* V2CuTe4 (space group F-43m): ML-DFT-r2SCAN relative change in magnetic moment per unit volumetric strain, (dM/M)/(dV/V) 0.61
* Ru2NiSr3O9 (space group P-3m1): ML-r2SCAN+U relative change in magnetic moment per unit volumetric strain, (dM/M)/(dV/V) 0.17
* LaV2 (space group C2/m): ML-DFT-r2SCAN relative change in magnetic moment per unit volumetric strain, (dM/M)/(dV/V) 4.21
* CrPd2O6 (space group P-1): ML-r2SCAN+rVV10 relative change in magnetic moment per unit volumetric strain, (dM/M)/(dV/V) 0.13
* MgMnSiO4 (space group Pnma): ML-r2SCAN+U relative change in magnetic moment per unit volumetric strain, (dM/M)/(dV/V) 0.03
* PdMnS4 (space group C2/m): ML-r2SCAN+rVV10 relative change in magnetic moment per unit volumetric strain, (dM/M)/(dV/V) 0.27
* PtCoCa2O6 (space group P-1): ML-r2SCAN+U relative change in magnetic moment per unit volumetric strain, (dM/M)/(dV/V) 0.22
* FeCr9 (space group C2/m): ML-DFT-r2SCAN relative change in magnetic moment per unit volumetric strain, (dM/M)/(dV/V) 1.76
* Al8Cu4Y (space group I4/mmm): ML-DFT-r2SCAN relative change in magnetic moment per unit volumetric strain, (dM/M)/(dV/V) 1.34
* Ti4FeAl (space group P4/mcc): ML-DFT-r2SCAN relative change in magnetic moment per unit volumetric strain, (dM/M)/(dV/V) 3.11
* Pt5Ir2Fe2 (space group Fmmm): ML-DFT-r2SCAN relative change in magnetic moment per unit volumetric strain, (dM/M)/(dV/V) 0.54
* MnSrF4 (space group I4_1/a): ML-r2SCAN+U relative change in magnetic moment per unit volumetric strain, (dM/M)/(dV/V) 0.02
* CrFeSi2Pt12 (space group P-62m): ML-DFT-r2SCAN relative change in magnetic moment per unit volumetric strain, (dM/M)/(dV/V) 0.44
* Ca2CuSe2S2 (space group F-43m): ML-DFT-r2SCAN relative change in magnetic moment per unit volumetric strain, (dM/M)/(dV/V) 1.13
* Ga5Cu2La (space group Cmme): ML-DFT-r2SCAN relative change in magnetic moment per unit volumetric strain, (dM/M)/(dV/V) 0.79
* Gd3CuO6 (space group P-1): ML-DFT-r2SCAN relative change in magnetic moment per unit volumetric strain, (dM/M)/(dV/V) 0.10